| compound | functional | remark | metal gate effective work function [eV] |
|---|---|---|---|
| a-ZrO2/Cu3Mo interface | ML-r²SCAN | a learned potential made the glass; this method failed a lab check | 4.04 |
| a-Al2O3/Be3Mo interface | ML-r²SCAN | a learned potential made the glass; this method failed a lab check | 3.82 |
| a-HfO2/Ag3Tc interface | ML-r²SCAN | a learned potential made the glass; this method failed a lab check | 4.05 |
| a-HfO2/largely disordered PdTi interface, with 7 O/nm² at the interface | ML-r²SCAN | a learned potential made the glass; this method failed a lab check | 4.01 |
| crystalline Sc3Hf on amorphous HfSiO4 | ML-r²SCAN | a learned potential made the glass; this method failed a lab check | 3.69 |
| a-HfO2/crystalline V3WN4 interface | ML-r²SCAN | a learned potential made the glass; this method failed a lab check | 3.94 |
| a-ZrO2/CoSn interface | ML-r²SCAN | a learned potential made the glass; this method failed a lab check | 4.33 |
| a-Al2O3/crystalline NbZrC2 interface, with 2 O/nm² at the interface | ML-r²SCAN | a learned potential made the glass; this method failed a lab check | 5.34 |
| a-HfO2/Ru3Ta interface | ML-r²SCAN | a learned potential made the glass; this method failed a lab check | 4.17 |
| AlSb on amorphous ZrO2 | ML-r²SCAN | a learned potential made the glass; this method failed a lab check | 3.67 |
| crystalline PtC on amorphous HfO2 with 2 O/nm² between them | ML-r²SCAN | a learned potential made the glass; this method failed a lab check | 4.93 |
| crystalline Ti3Pt on amorphous HfO2 with 2 O/nm² between them | ML-r²SCAN | a learned potential made the glass; this method failed a lab check | 3.72 |
| a-ZrO2/Ag3Zr interface | ML-r²SCAN | a learned potential made the glass; this method failed a lab check | 3.82 |
| a-SiO2/crystalline VPt interface | ML-r²SCAN | a learned potential made the glass; this method failed a lab check | 4.53 |
| a-HfSiO4/crystalline AuC interface, with 7 O/nm² at the interface | ML-r²SCAN | a learned potential made the glass; this method failed a lab check | 5.44 |
| CrTi on amorphous ZrO2 | ML-r²SCAN | a learned potential made the glass; this method failed a lab check | 3.77 |
| a-ZrO2/PtRu interface, with 7 O/nm² at the interface | ML-r²SCAN | a learned potential made the glass; this method failed a lab check | 5.92 |
| a-HfO2/crystalline TaTi interface, with 2 O/nm² at the interface | ML-r²SCAN | a learned potential made the glass; this method failed a lab check | 3.71 |
| Fe3Mo on amorphous HfO2 with 2 O/nm² between them | ML-r²SCAN | a learned potential made the glass; this method failed a lab check | 4.31 |
| Mg3Ir on amorphous ZrO2 with 2 O/nm² between them | ML-r²SCAN | a learned potential made the glass; this method failed a lab check | 3.57 |
| a-HfO2/V3Tl interface | ML-r²SCAN | a learned potential made the glass; this method failed a lab check | 3.87 |
| Os3Lu on amorphous HfO2 with 2 O/nm² between them | ML-r²SCAN | a learned potential made the glass; this method failed a lab check | 3.98 |
| a-HfSiO4/MoTl interface, with 2 O/nm² at the interface | ML-r²SCAN | a learned potential made the glass; this method failed a lab check | 4.53 |
| a-HfO2/crystalline Ta3Ni interface | ML-r²SCAN | a learned potential made the glass; this method failed a lab check | 3.82 |